Estimated by a model fitted to DFT

formula & functional & remark & result \\
\hline
Ba(110) on V-ended V3Si(001) (A15 structure) & ML-r2SCAN+rVV10 & this method has passed no lab check, and failed one on pairs that react & reversible work per unit area to separate the interface into two free surfaces 1.8 J m-2 \\
P42/mnm NiF2(100) on Fm-3m ZrO2(111) & ML-r2SCAN+rVV10 & - & work per unit area to separate the interface into two free surfaces 1.3 J m-2 \\
Pt(111) on top of Nb$_{2}$O$_{5}$(110) & ML-r2SCAN+rVV10 & this method failed a lab check: a work of adhesion's change between two substrates & reversible work per unit area to separate the interface into two free surfaces 1.1 J m-2 \\
YAg(110) [Pm$\bar{3}$m]/BaTiF$_{6}$(01$\bar{1}$2) [R$\bar{3}$m] & ML-r2SCAN+rVV10 & this method failed a lab check: work of separation & work per unit area to separate the interface into two free surfaces 1.3 J m-2 \\
Hf$_{5}$Ge$_{3}$(0001) [P6$_{3}$/mcm]/NbP(101) [I4$_{1}$md] & ML-r2SCAN+rVV10 & - & work per unit area to separate the interface into two free surfaces 3.6 J m-2 \\
BaO$_{2}$(001) [I4/mmm]/SrHBr(001) [P4/nmm] & ML-r2SCAN+rVV10 & - & work per unit area to separate the interface into two free surfaces 0.2 J m-2 \\
I4/mmm In(101) on F-43m ZnTe(100) & ML-r2SCAN+rVV10 & this method failed a lab check: work of separation & work per unit area to separate the interface into two free surfaces 0.7 J m-2 \\
PbCl$_{2}$(001) [Pnma]/Mg$_{4}$Nb$_{2}$O$_{9}$(0001) [P$\bar{3}$c1] & ML-r2SCAN+rVV10 & - & work per unit area to separate the interface into two free surfaces 0.7 J m-2 \\
Cmcm YGe3(010) on R-3c TeO3(01-12) & ML-r2SCAN+rVV10 & this method failed a lab check: work of separation & work per unit area to separate the interface into two free surfaces 5.3 J m-2 \\
Ba(110) on top of V-terminated V$_{3}$Si(111) & ML-r2SCAN+rVV10 & this method has passed no lab check, and failed one on pairs that react & reversible work per unit area to separate the interface into two free surfaces 1.7 J m-2 \\
RbAlF$_{4}$(001) [P4/mbm]/Y$_{2}$Ti$_{2}$O$_{7}$(100) [Fd$\bar{3}$m] & ML-r2SCAN+rVV10 & - & work per unit area to separate the interface into two free surfaces 0.2 J m-2 \\
NiSb(10$\bar{1}$0) [P6$_{3}$/mmc]/Xe(111) [Fm$\bar{3}$m] & ML-r2SCAN+rVV10 & this method failed a lab check: work of separation & work per unit area to separate the interface into two free surfaces 0.2 J m-2 \\
YSi$_{2}$(001) [I4$_{1}$/amd]/CaAg(001) [Cmcm] & ML-r2SCAN+rVV10 & - & work per unit area to separate the interface into two free surfaces 1.9 J m-2 \\
Sr(111) on LaOCl(001) (matlockite structure) & ML-r2SCAN+rVV10 & this method failed a lab check: a work of adhesion's change between two substrates & reversible work per unit area to separate the interface into two free surfaces 0.4 J m-2 \\
I4/mmm ZrH2(101) on Fm-3m RbCl(100) & ML-r2SCAN+rVV10 & this method failed a lab check: work of separation & work per unit area to separate the interface into two free surfaces 0.3 J m-2 \\
Fm-3m Co(110) on P42/mnm RuIn3(101) & ML-r2SCAN+rVV10 & this method failed a lab check: work of separation & work per unit area to separate the interface into two free surfaces 2.7 J m-2 \\
Pm-3m Fe4N(100) on Cmcm CrB(111) & ML-r2SCAN+rVV10 & - & work per unit area to separate the interface into two free surfaces 5 J m-2 \\
Fe$_{3}$O$_{4}$(100) [Fd$\bar{3}$m]/Ti$_{3}$InN(100) [Pm$\bar{3}$m] & ML-r2SCAN+rVV10 & - & work per unit area to separate the interface into two free surfaces 4.1 J m-2 \\
NbP(001) [I4$_{1}$md]/MoTe$_{2}$(001) [P2$_{1}$/m] & ML-r2SCAN+rVV10 & - & work per unit area to separate the interface into two free surfaces 2 J m-2 \\
Im-3m Ta(111) on P-6m2 TaN(10-11) & ML-r2SCAN+rVV10 & - & work per unit area to separate the interface into two free surfaces 5 J m-2 \\
MgCN$_{2}$(01$\bar{1}$2) [R$\bar{3}$m]/C(111) [Fd$\bar{3}$m] & ML-r2SCAN+rVV10 & - & work per unit area to separate the interface into two free surfaces 2 J m-2 \\
LaGa$_{2}$(0001) [P6/mmm]/ZrS(001) [P4/nmm] & ML-r2SCAN+rVV10 & - & work per unit area to separate the interface into two free surfaces 1.6 J m-2 \\
YPt$_{3}$(110) [Pm$\bar{3}$m]/NbSe$_{3}$(001) [P2$_{1}$/m] & ML-r2SCAN+rVV10 & - & work per unit area to separate the interface into two free surfaces 2.1 J m-2 \\
P-3m1 Sc2C(01-11) on Pm-3m HfIr3(100) & ML-r2SCAN+rVV10 & - & work per unit area to separate the interface into two free surfaces 4.4 J m-2 \\